Surrogate-model predictions

Formula & Method & Remark & Result \\
\hline
Ta(110)/berlinite-structured AlPO$_{4}$(10−12) interface & ML-r2SCAN+rVV10 & this method failed a lab check: a work of adhesion's change between two substrates & interfacial cleavage energy 1.76 J/m^2 \\
Mo(110) on ZrO2-ended BaZrO3(001) (cubic perovskite structure) & ML-r2SCAN+rVV10 & this method failed a lab check: a work of adhesion's change between two substrates & interfacial cleavage energy 1.44 J/m^2 \\
cubic TiN(100) on top of hexagonal FeSn(10-10) & ML-r2SCAN+rVV10 & - & work of separation (WoS) 1.21 J/m^2 \\
Pm-3m NbIr3(111) on Pm-3m TaIr3(110) & ML-r2SCAN+rVV10 & - & work of separation (WoS) 5.08 J/m^2 \\
NaCl-type ThGe(100) on top of tetragonal TaTe$_{4}$(100) & ML-r2SCAN+rVV10 & - & work of separation (WoS) 0.96 J/m^2 \\
Pm-3m PdCu3(111) on Fd-3m ZrMo2(111) & ML-r2SCAN+rVV10 & - & work of separation (WoS) 4.2 J/m^2 \\
tetragonal TiAlN$_{2}$(001) [rock salt (100)] on top of rhombohedral InSe(0001) & ML-r2SCAN+rVV10 & this method failed a lab check: work of separation & work of separation (WoS) 0.83 J/m^2 \\
Re(0001)/N-terminated TaN(11−21) (ε-TaN type) interface & ML-r2SCAN+rVV10 & this method has passed no lab check, and failed one on pairs that react & interfacial cleavage energy 3.55 J/m^2 \\
cubic BeSe(111)A on top of orthorhombic Cd$_{2}$GeAs$_{4}$(100) & ML-r2SCAN+rVV10 & - & work of separation (WoS) 0.77 J/m^2 \\
rock-salt KI(100) on top of orthorhombic Sb$_{2}$S$_{3}$(100) & ML-r2SCAN+rVV10 & - & work of separation (WoS) 0.21 J/m^2 \\
cementite-type Cr$_{3}$C(011) on top of orthorhombic Ru$_{2}$Si(001) & ML-r2SCAN+rVV10 & - & work of separation (WoS) 5.16 J/m^2 \\
MoSi2-type TaNi$_{2}$(110) on top of rhombohedral NaHoS$_{2}$(0001) & ML-r2SCAN+rVV10 & this method failed a lab check: work of separation & work of separation (WoS) 1.05 J/m^2 \\
rhombohedral Y$_{2}$C(0001) on top of AlB2-type ThNi$_{2}$(10-10) & ML-r2SCAN+rVV10 & - & work of separation (WoS) 3.16 J/m^2 \\
fluorite CaF$_{2}$(111) on top of β-BeO$_{2}$H$_{2}$(001) & ML-r2SCAN+rVV10 & - & work of separation (WoS) 0.38 J/m^2 \\
fcc Pt(100) on top of bcc V(110) & ML-r2SCAN+rVV10 & - & work of separation (WoS) 6.39 J/m^2 \\
β′-TaRu(111) on top of cubic BaSnO$_{3}$(100) & ML-r2SCAN+rVV10 & this method failed a lab check: work of separation & work of separation (WoS) 3.25 J/m^2 \\
L12 VRh$_{3}$(110) on top of monoclinic Nb$_{2}$O$_{5}$(100) & ML-r2SCAN+rVV10 & this method failed a lab check: work of separation & work of separation (WoS) 2.29 J/m^2 \\
orthorhombic Pt$_{2}$Ge$_{3}$(100) on top of C15 PrMg$_{2}$(110) & ML-r2SCAN+rVV10 & - & work of separation (WoS) 3 J/m^2 \\
cubic TiRu(110) on top of hexagonal ZnO(0001)A & ML-r2SCAN+rVV10 & this method failed a lab check: work of separation & work of separation (WoS) 3.12 J/m^2 \\
cubic SrF$_{2}$(110) on top of antifluorite K$_{2}$S(110) & ML-r2SCAN+rVV10 & - & work of separation (WoS) 0.48 J/m^2 \\
Pnma Ni2Si(100) on Pm-3m YMg(110) & ML-r2SCAN+rVV10 & - & work of separation (WoS) 3.63 J/m^2 \\
bcc Nb(110) on top of orthorhombic YF$_{3}$(111) & ML-r2SCAN+rVV10 & this method failed a lab check: work of separation & work of separation (WoS) 1.01 J/m^2 \\
tetragonal MoO$_{2}$(100) on top of antifluorite Li$_{2}$O(111) & ML-r2SCAN+rVV10 & this method failed a lab check: work of separation & work of separation (WoS) 0.51 J/m^2 \\
cubic Ge(110) on top of orthorhombic Sr$_{3}$As$_{4}$(110) & ML-r2SCAN+rVV10 & - & work of separation (WoS) 1.06 J/m^2 \\
hexagonal TaB$_{2}$(10-11) on top of tetragonal BaO$_{2}$(110) & ML-r2SCAN+rVV10 & this method failed a lab check: work of separation & work of separation (WoS) 1.1 J/m^2 \\
Al$_{3}$Sc(111)/Sr-terminated cubic perovskite-structured SrVO$_{3}$(001) interface & ML-r2SCAN+rVV10 & this method has passed no lab check, and failed one on pairs that react & interfacial cleavage energy 0.91 J/m^2 \\
fcc Au(100) on top of orthorhombic SrCO$_{3}$(001) & ML-r2SCAN+rVV10 & this method failed a lab check: work of separation & work of separation (WoS) 0.51 J/m^2 \\
cubic Sr$_{3}$SnO(100) on top of HfO$_{2}$(001) [Pbca] & ML-r2SCAN+rVV10 & this method failed a lab check: work of separation & work of separation (WoS) 1.88 J/m^2 \\
cubic VH$_{2}$(110) on top of orthorhombic IrGe(001) & ML-r2SCAN+rVV10 & - & work of separation (WoS) 2.37 J/m^2 \\
cubic BaNbO$_{3}$(100) on top of hexagonal TaB$_{2}$(10-12) & ML-r2SCAN+rVV10 & - & work of separation (WoS) 2.76 J/m^2 \\
hexagonal Mg(10-10) on top of cubic Ti$_{2}$C(100) & ML-r2SCAN+rVV10 & - & work of separation (WoS) 1.81 J/m^2 \\
Cr(110)/SiO$_{2}$(100) (rutile type) interface & ML-r2SCAN+rVV10 & this method failed a lab check: a work of adhesion's change between two substrates & interfacial cleavage energy 1.06 J/m^2 \\